# Learned estimates of DFT results

At the ML-r2SCAN with HSE06 band edges level, the interface between ErAu2 and Si (110) (remark: this method failed a lab check; 4f levels left out) shows an electron barrier of 0.5 eV.
According to ML-DFT-r2SCAN, Rh3Ni2ZnTi12 (space group #136) has a bulk modulus of 154 GPa.
According to ML-DFT-r2SCAN, Zr2Hf3P2 (space group #12) has a bulk modulus of 135 GPa.
According to ML-DFT-r2SCAN, amorphous Nb41Si31N28 at 2.708 g/cm³ (remark: a learned potential made the glass) has a static dielectric constant of 17.